According to ML-r²SCAN+rVV10, AcNSb2Sr3 (#71) has a mh* of 0.4 m0.